Surrogate-model predictions

P-31m Ta2N (10-10)/Pm-3m CoGa (110) interface
functional: ML-estimated r2SCAN+rVV10
work of separation: 3.43 J/m²